Estimates from a network trained on simulations for materials that may not exist (not calculations).

With ML-r2SCAN+rVV10 with HSE06 band edges, we obtain for Rh(001) on Li2O(110) (antifluorite structure) an electron injection barrier of 3.7 eV. Calculations on the interface between Sb (0001) and YF3 (001) (β-YF3 type) with ML-r2SCAN+rVV10 with HSE06 band edges yield an electron injection barrier of 4.7 eV. With ML-r2SCAN+rVV10 with HSE06 band edges, we obtain for the interface between W (110) and ZnF2 (100) (rutile type) an electron injection barrier of 1.6 eV. Calculations on Ti(0001) on YAlO3(010) (orthorhombic perovskite structure) with ML-r2SCAN+rVV10 with HSE06 band edges yield an electron injection barrier of 3.1 eV. With ML-r2SCAN+rVV10 with HSE06 band edges, we obtain for the interface between Mo (110) and SnO2 (101) (rutile type) an electron injection barrier of -0.3 eV. With ML-r2SCAN+rVV10 with HSE06 band edges, we obtain for the interface between Ir (001) and MgSiN2 (100) (β-NaFeO2 type) an electron injection barrier of 3.5 eV. With ML-r2SCAN+rVV10 with HSE06 band edges, we obtain for the interface between Mo (110) and KBr (001) (rock salt type) an electron injection barrier of 1.6 eV. With ML-r2SCAN+rVV10 with HSE06 band edges, we obtain for the interface between Sb (0001) and AlF3 (10−10) (rhombohedral trifluoride type) an electron injection barrier of 2.2 eV. With ML-r2SCAN+rVV10 with HSE06 band edges, we obtain for Cu3Au(111) on Al2SiO5(101) (andalusite structure) an electron injection barrier of 3.0 eV. Calculations on the interface between Bi (0001) and YVO4 (100) (zircon type) with ML-r2SCAN+rVV10 with HSE06 band edges yield an electron injection barrier of 0.3 eV. Calculations on the interface between CoAl (110) and Sr-terminated SrHfO3 (101) (orthorhombic perovskite type) with ML-r2SCAN+rVV10 with HSE06 band edges yield an electron injection barrier of 2.3 eV. Calculations on the interface between Ir (001) and In2O3 (110) (bixbyite structure) with ML-r2SCAN+rVV10 with HSE06 band edges yield an electron injection barrier of 0.0 eV. Calculations on the interface between CuAu (101) and La2O3 (0001) (A-type sesquioxide type) with ML-r2SCAN+rVV10 with HSE06 band edges yield an electron injection barrier of 2.7 eV. With ML-r2SCAN+rVV10 with HSE06 band edges, we obtain for the interface between Co (0001) and AlN (11−20) (wurtzite type) an electron injection barrier of 2.9 eV. With ML-r2SCAN+rVV10 with HSE06 band edges, we obtain for the interface between CuAu (101) and AlN (10−10) (wurtzite type) an electron injection barrier of 3.3 eV. With ML-r2SCAN+rVV10 with HSE06 band edges, we obtain for the interface between Au (001) and GeO2 (100) (rutile structure) an electron injection barrier of -0.2 eV. With ML-r2SCAN+rVV10 with HSE06 band edges, we obtain for the interface between Pt (001) and Y2O3 (110) (bixbyite type) an electron injection barrier of 3.0 eV. With ML-r2SCAN+rVV10 with HSE06 band edges, we obtain for Pt(111) on KCl(001) (rock salt structure) an electron injection barrier of 3.7 eV. With ML-r2SCAN+rVV10 with HSE06 band edges, we obtain for the interface between Zr (0001) and YPO4 (100) (zircon type) an electron injection barrier of 2.9 eV. Calculations on the interface between Mo (110) and Ta3N5 (011) (pseudobrookite type) with ML-r2SCAN+rVV10 with HSE06 band edges yield an electron injection barrier of 0.2 eV. Calculations on the interface between Ti (0001) and LiCl (110) (rock salt type) with ML-r2SCAN+rVV10 with HSE06 band edges yield an electron injection barrier of 2.4 eV. With ML-r2SCAN+rVV10 with HSE06 band edges, we obtain for the interface between CoAl (110) and ScN (001) (rock salt type) an electron injection barrier of -0.1 eV. With ML-r2SCAN+rVV10 with HSE06 band edges, we obtain for the interface between Ru (0001) and LaAlO3 (10−14) (rhombohedral perovskite type) an electron injection barrier of 1.8 eV. Calculations on the interface between CuAu (101) and CuAlO2 (01−12) (delafossite type) with ML-r2SCAN+rVV10 with HSE06 band edges yield an electron injection barrier of 1.8 eV.